# Learned estimates of DFT results (not first-principles results)

Within an ML model of the study of adsorption in HSE06+D4 (starting from r2SCAN+rVV10's structures), the (101) facet of BiTeCl in No. 62 is found to have an adsorption energy of CO by HSE06+D4 of -0.2 eV.
The (0001) surface of YPt4B in P6/mmm was studied in ML-RPBE, where its adsorption energy of C by RPBE equals 2.3 eV.
The (10-14) facet of PrRe₂ in No. 194 was studied in ML-BEEF-vdW, on RPBE's structures, where its adsorption energy of O by BEEF-vdW equals -2.3 eV.
Within ML-r2SCAN, the (11-21) surface of Ta5V2CoGe4 in P-6m2 is found to have an adsorption energy of H2O by r2SCAN of -1.2 eV.
The (10-10) facet of Mg₂CuZn in No. 194 was studied in an ML model of the study of adsorption in HSE06+D4 (starting from r2SCAN+rVV10's structures), where its adsorption energy of CO by HSE06+D4 equals -0.7 eV.
Within ML-RPBE, the (100) surface of Ir3PdSn4 in P2/m is found to have an adsorption energy of CO by RPBE of -1.5 eV.
The (10-12) facet of Y₃Te₂S in No. 164 was studied in ML-RPBE, where its adsorption energy of Cl by RPBE equals -2.2 eV.
Within ML-r2SCAN, the (101) facet of Nb₂Se₂O in No. 73 is found to have an adsorption energy of H2O by r2SCAN of -0.9 eV.
Within ML-RPBE, the (11-20) facet of CaAl₉Cu₂Pd₃Pt₃ in No. 156 is found to have an adsorption energy of N by RPBE of -0.3 eV.
Within ML-BEEF-vdW, on RPBE's structures, the (112) facet of CaSn₃ in No. 139 is found to have an adsorption energy of F by BEEF-vdW of -1.4 eV.
The (001) surface of Fe4IrPt4B in P1 was studied in an ML model of the study of adsorption in HSE06 (starting from r2SCAN's structures), where its adsorption energy of OH by HSE06 equals -0.1 eV.
The (100) facet of Sc₃GeB in No. 127 was studied in ML-r2SCAN, where its adsorption energy of H2O by r2SCAN equals -1.2 eV.
The (112) surface of Ti3NbAs2 in Pmm2 was studied in ML-RPBE, where its adsorption energy of CO by RPBE equals -2.6 eV.
Within ML-r2SCAN, the (10-12) facet of Sr₅GeP₂ in No. 194 is found to have an adsorption energy of NH3 by r2SCAN of -0.8 eV.
The (100) surface of Th2IrC in Cmcm was studied in ML-r2SCAN, where its adsorption energy of H by r2SCAN equals -0.8 eV.
The (001) facet of Al₂Pd in No. 10 was studied in an ML model of the study of adsorption in HSE06 (starting from r2SCAN+rVV10's structures), where its adsorption energy of O by HSE06 equals -1.3 eV.